Source of all values: a machine-learned model estimating the named method's output, not calculations or measurements. Some random noise has been added.

For reference, the ML-predicted DFT (r2SCAN) bulk-to-interface transfer energy (dopant energy at the best interface site minus that in the semiconductor) for the Ag interstitial at the junction of Nb3Rh and SiGe (110) (remark: an idealized interface) is about -2.47 eV.
Within the ML-predicted hybrid DFT (HSE06) approximation, the pair binding energy (energy released on pairing) for neutral pair from neutral constituents for the platinum-tin pair (PtGe–SnGe) in Ge (germanium) takes the value 0.37 eV.
Next is Pb (111) deposited over 11.0 atoms/nm² of C on Al-terminated Ti2AlC (0001) (remark: not checked against measurements), where ML-predicted DFT (r2SCAN) puts the interfacial work of separation (both surfaces relaxed, impurity retained by the one that binds it more strongly) at 0.3 J m⁻².
Estimated binding energy (positive if they attract) (between neutral defects) for a vacancy–Mg defect pair (Vac(N)–Mg(N)) in sinoite (disilicon dinitride oxide) (ML-predicted hybrid DFT (HSE06)): 2.6 eV.
For Pt (111) on B-terminated TiB2 (0001) with 3.6e14 atoms/cm² of S between them (remark: not checked against measurements), ML-predicted DFT (r2SCAN) gives the work of adhesion (energy per area to part the interface into relaxed surfaces, leaving the impurity where the energy is lower) as 1.6 J m⁻².
Result for a layer of Mo (110) on a substrate of tetragonal zirconia-structured HfO2 (001) with Zr at an areal density of 11.0 nm^-2 sandwiched between them (remark: this method failed a lab check: a work of adhesion's change between two substrates), ML-predicted r2SCAN+rVV10 level, impurity-modified work of separation: 2.42 J m⁻².
This section concerns the vacancy-La pair (VSi–LaSi) in β-Si₃N₄, whose binding energy (positive if they attract) (between neutral defects) in ML-predicted hybrid DFT (HSE06) is 4.51 eV.
In this work, the interfacial dopant segregation energy for an interstitial Mo atom at the interface of Si (111) with an overlayer of V3Sn (relaxed from COD 1540204) (remark: an idealized interface) at the ML-predicted DFT (r2SCAN) level is about -2.4 eV.
System: the Re (0001)/baddeleyite-structured ZrO2 (-111) interface after the addition of C impurities at 4.5e14 cm⁻² (remark: not checked against measurements); functional: ML-predicted DFT (r2SCAN); work of adhesion (energy per area to part the interface into relaxed surfaces, leaving the impurity where the energy is lower): 0.9 J m⁻².
The ML-predicted r2SCAN+rVV10 value of the interfacial work of separation (both surfaces relaxed, impurity retained by the one that binds it more strongly) for the Pd (111)/Y2SiO5 (001) boundary decorated with Mn impurities at 4.1e14 cm⁻² (remark: this method failed a lab check: a work of adhesion's change between two substrates) is 2.4 J m⁻².
